Surrogate-model predictions

Pm3̄m YbHg(110)/P6₃/mmc Ru(101̄0) junction by ML-predicted r2SCAN+rVV10 => work of separation 3.22 J/m²
Fm3̄m Pt(111)/P4₂/mnm Bi₂MgO₆(101) junction by ML-predicted r2SCAN+rVV10 (remark: this method failed a lab check: work of separation) => work of separation 2.63 J/m²
P6/mmm VB₂(101̄2)/Fddd TiGe₂(010) junction by ML-predicted r2SCAN+rVV10 => work of separation 3.12 J/m²
I4/mcm Hf2Si(211) on Fm-3m Rh(100) by ML-predicted r2SCAN+rVV10 => work of separation 5.83 J/m²